Calculated results with some random noise added

* baddeleyite-type HfO2, substitutional Y on the Hf site next to Nb substituting for Hf: approximate HSE06 transition level for +1/0 relative to the VBM 0.72 eV